Properties predicted by machine learning for possibly hypothetical materials (not calculations)

With ML-r2SCAN meta-GGA, we obtain for Sc4AlN5 in P63/mmc an isotopically pure average lattice thermal conductivity at 300 K (r2SCAN, BTE) of 16.1 W/(m·K).

Calculations on the gallium phosphide/In<sub>0.1875</sub>Al<sub>0.6875</sub>Ga<sub>0.125</sub>P heterojunction grown on GaAs(001) with ML-HSE06 with spin–orbit coupling (remark: this method failed a lab check) yield a ΔE<sub>v</sub> (GaP relative to In<sub>0.1875</sub>Al<sub>0.6875</sub>Ga<sub>0.125</sub>P) of 0.48 eV.

Calculations on Au<sub>2</sub>PtPd<sub>3</sub>Ga<sub>3</sub>Al in Pm, monoclinic with ML-r2SCAN meta-GGA yield a free-carrier plasma frequency of 5.47 eV.

Calculations on the interface between CuAu (101) and zirconium disilicide (001) with ML-r2SCAN+rVV10 (remark: this method failed a lab check) yield a work of interfacial separation per unit area of 2.60 J m-2.